- MgB2C2 (Cmce, No. 64), yttrium dopant on a carbon site (YC), in the growth that favours it most: ML-r2SCAN with HSE06 band edges (remark: further charges may be stable) E_form (EF at midgap) 6.02 eV
- TiSn2GeO6 (R3m, No. 160), germanium monovacancy (VGe), in the growth that favours it most: ML-r2SCAN with HSE06 band edges (remark: further charges may be stable) E_form (EF at midgap) 1.32 eV
- Cd2AsCl2 (P21/c, No. 14), interstitial hydrogen (H_i), in the growth that favours it most: ML-r2SCAN+rVV10 with HSE06 band edges (remark: further charges may be stable) E_form (EF at midgap) 1.50 eV
- V15SbP64 (C2, No. 5), oxygen dopant on a phosphorus site (O_P), in the growth that favours it most: ML-r2SCAN with HSE06 band edges (remark: further charges may be stable) E_form (EF at midgap) 1.95 eV
- Sr3P4 (Fdd2, No. 43), silicon dopant on a phosphorus site (SiP), in the growth that favours it most: ML-r2SCAN+rVV10 with HSE06 band edges (remark: further charges may be stable) E_form (EF at midgap) 1.64 eV
- Zn2BeO3 (P42/mnm, No. 136), nitrogen dopant on an oxygen site (NO), in the growth that favours it most: ML-r2SCAN with HSE06 band edges (remark: further charges may be stable) E_form (EF at midgap) 2.59 eV
- Ag2MgIn2S5 (Cm), Mg on In's site, in the growth that favours it most: ML-r2SCAN with HSE06 band edges (remark: further charges may be stable) E_form (EF at midgap) 0.06 eV
- RhSnS (P21/c), N on S's site, in the growth that favours it most: ML-r2SCAN with HSE06 band edges (remark: further charges may be stable) E_form (EF at midgap) 3.47 eV
- KSi2P3 (C2/c, No. 15), aluminum dopant on a silicon site (AlSi): an ML model of the study of a defect (r2SCAN, against HSE06's band edges, with one trapped carrier's self-interaction removed) (remark: further charges may be stable) defect formation energy for a midgap Fermi level, minimized over the allowed atomic chemical potentials 0.55 eV
- Ag2Nb4O11 (R-3c, No. 167), oxygen monovacancy (VO), in the growth that favours it most: ML-r2SCAN with HSE06 band edges (remark: further charges may be stable) E_form (EF at midgap) 1.82 eV
- Ba2CaO3 (P-3m1, No. 164), interstitial fluorine (F_i): an ML model of the study of a defect (r2SCAN, against HSE06's band edges) (remark: further charges may be stable) defect formation energy for a midgap Fermi level, minimized over the allowed atomic chemical potentials 1.01 eV
- GaN (P63mc, No. 186), indium dopant on a gallium site (InGa): an ML model of the study of a defect (r2SCAN, against HSE06's band edges) (remark: further charges may be stable) defect formation energy for a midgap Fermi level, minimized over the allowed atomic chemical potentials 1.24 eV